Task: estimate the ML-DFT (r2SCAN) result for the Be$_3$Zn–amorphous HfO$_2$ interface (remark: a learned potential made the glass; this method failed a lab check).
Answer: metal gate effective work function 3.47 eV